MgBe2Te3 (space group Cc) by ML-r2SCANh (remark: without LO-TO splitting) -> maximum zone-center phonon frequency (no LO-TO splitting) 467 cm^-1